Estimates from a network trained on simulations for known or invented materials (not simulated directly).

ML-r²SCAN+rVV10 run on WC(10-11)/NaInSe2(10-14) interface (remark: this method failed a lab check) finished: work of interfacial separation = 1.92 J m-2
ML-r²SCAN+rVV10 run on BaO(100)/cubic HfO2(110) interface (remark: this method failed a lab check) finished: work of interfacial separation = 1.48 J m-2